All results below come from a machine-learned surrogate that estimates what the named method would give; none is a calculation or measurement. Some random noise has been added.

The surrogate r2SCAN result for the relaxed separation energy per unit area of a layer of Ni(111) on a substrate of corundum-type Al2O3(11-20) with C at an areal density of 11.2 nm^-2 sandwiched between them (remark: not checked against measurements) is 0.14 J/m2.
Checked the surrogate r2SCAN relaxed film-substrate work of separation for the Ag(001)/rutile-type SnO2(101) interface after the addition of Cr at 2/3 monolayer coverage (remark: not checked against measurements) and got 0.97 J/m2.
Within the surrogate r2SCAN+rVV10 approximation, the relaxed separation work for Cd(0001) deposited over N at an areal density of 3.7 nm^-2 on RhSi(001) (FeSi structure) (remark: this method has passed no lab check, and failed one on pairs that react) takes the value about 1.11 J/m².
The surrogate r2SCAN prediction for the relaxed film-substrate work of separation of Os(0001) deposited over H impurities at 5.9e14 cm⁻² on TiO2(100) (rutile structure) (remark: not checked against measurements) is 0.8 J/m².
Density functional theory with surrogate r2SCAN+rVV10 puts the work of separation after relaxation for Rh(001) on LaAlO3(10-10) (rhombohedral perovskite structure) with Ti at 11.4 atoms per nm² trapped beneath the film (remark: this method failed a lab check: a work of adhesion's change between two substrates) at 2.7 J/m2.
With surrogate r2SCAN, the relaxed work of separation (cost per unit area of detaching the film, with the impurity on the more favourable face) for a layer of Au(111) on a substrate of rock salt-type VC(001) with S at an areal density of 9.3 nm^-2 sandwiched between them (remark: not checked against measurements) is 0.1 J/m².
The relaxed separation energy per unit area that surrogate r2SCAN+rVV10 assigns to the Re(0001)-on-MoO2(-101) (tugarinovite structure) interface carrying S at an areal density of 3.7 nm^-2 (remark: this method has passed no lab check, and failed one on pairs that react) is about 1.1 J/m².
Surrogate r2SCAN+rVV10 predicts the relaxed work of separation (cost per unit area of detaching the film, with the impurity on the more favourable face) for an interface holding a sheet density of 3.8e14 Cr atoms per cm² between Os(0001) and Ga2O3(100) (β-gallia structure) (remark: this method failed a lab check: a work of adhesion's change between two substrates) to be 1.6 J/m2.
Estimated work of separation (relaxed, with the impurity staying on whichever surface gives the lower energy) for Pt(001) on MgO(110) (rock salt structure) with 1.0e15 atoms/cm² of C between them (remark: not checked against measurements) (surrogate r2SCAN): about 1.3 J/m2.
This section concerns an overlayer of Co(0001) on TiO2-ended cubic perovskite-type SrTiO3(001) with a sheet density of 1.4e15 C atoms per cm² at the buried interface (remark: not checked against measurements), whose relaxed separation work in surrogate r2SCAN is about 0.64 J/m2.
For TiSi2(111) (C54 structure) covered first with C at a dose of 4.5e14 cm^-2 and then with Ce(111) (remark: not checked against measurements), the surrogate r2SCAN work of separation (relaxed, with the impurity staying on whichever surface gives the lower energy) is 2.1 J/m².
